Estimated by a model fitted to DFT

At the surrogate HSE06 level, the Ti_Zr-W_Zr complex in monoclinic ZrO2 (P21/c) (remark: shallow levels aren't counted) shows a +3/+2 level, VBM-referenced of 0.1 eV. At the ML-predicted HSE06 level, P on Si's site next to interstitial Li in 4H-SiC (P63mc) shows a complex binding energy, P_Si(+1) + Li_i(-1) → P_Si–Li_i(0) of 0.97 eV. At the surrogate HSE06 level, Cu atom at an interstitial site in the 0 charge state in GaAs (F-43m) (zinc-blende) shows a kinetic barrier to long-range diffusion of 0.31 eV. According to ML-estimated r2SCAN, S(i) with charge +2 in GaSb (F-43m) (zinc-blende) has a long-range migration barrier of 1.02 eV. According to estimated HSE06, the Sc_Al substitutional defect directly beside a single Ti atom replacing Al in α-Al2O3 (remark: shallow levels aren't counted) has a 0/-1 charge-state transition energy above the VBM of 6.01 eV. According to ML-predicted HSE06, P substituting for Zn paired with an extra Co atom between lattice sites at nearest-neighbour distance in wurtzite ZnO has a binding energy (positive if they attract) (P_Zn(+1) + Co_i(+1) + e⁻ → P_Zn–Co_i(+1)) of -0.05 eV. According to ML-predicted r2SCAN, Mn in interstitial configuration in the +2 charge state in BAs (zinc-blende) has a migration barrier of 1.87 eV. At the surrogate HSE06 level, a nearest-neighbor pair of Se replacing a S atom and Li in place of one Mo atom in 2H-MoS2 shows a binding energy (attraction positive) for Li_Mo(-3) + Se_S(0) → Li_Mo–Se_S(-3) of 0.01 eV.